Surrogate-model predictions

ML-estimated HSE06 run on α-Al2O3 (space group R-3c), Be on Al's site next to Li on Al's site finished: association energy (positive means attraction) for neutral pair from neutral constituents = 0.93 eV